Surrogate-model predictions

Al2O3, Lu interstitial in charge state +3, θ-phase
functional: estimated r2SCAN
migration enthalpy: 1.68 eV

LaAlO3, Pt_i carrying total charge +2, rhombohedral
functional: ML-estimated r2SCAN
migration energy: 2.51 eV

SiC, substitutional W on the Si sublattice diffusing with a Si vacancy carrying total charge 0, 4H
functional: surrogate HSE06
migration barrier: 5.64 eV

zinc-blende GaSb, Sn interstitial in the +2 charge state
functional: ML-r2SCAN
migration enthalpy: 1.27 eV

Sc2O3 (Ia-3), migration of interstitial Sb, bixbyite, charge +5
functional: estimated HSE06
activation energy for migration: 2.57 eV

HfO2 (P21/c), Te migration by the vacancy mechanism, monoclinic, on O's site, paired with a vacancy of O, charge 0
functional: ML-estimated HSE06
energy barrier for diffusion (excluding formation): 3.42 eV

zircon, ZrSiO4, +3 state of the Ga interstitial
functional: surrogate r2SCAN
activation energy for migration: 0.3 eV

tetragonal ZrO2, interstitial Be atoms in charge state +2
functional: ML-HSE06
diffusion barrier: 1.14 eV

TiO2, interstitially diffusing Ni in charge state +4, anatase
functional: surrogate r2SCAN
hopping barrier for long-range diffusion: 1.13 eV

YOF, I_int, q = +3, rhombohedral
functional: surrogate r2SCAN
hopping barrier for long-range diffusion: 1.88 eV

SnO (P4/nmm), C_O-V_O pair carrying total charge 0, tetragonal
functional: ML-predicted r2SCAN
migration enthalpy: 1.52 eV

In2O3 (Ia-3), Mn migration by the interstitial mechanism, bixbyite, charge +4
functional: ML-r2SCAN
migration barrier: 1.32 eV